Estimates from a network trained on simulations for possibly hypothetical materials

ML-r2SCAN run on SrZr(BO3)2 in R-3, No. 148 finished: electronic permittivity by r2SCAN = 3.20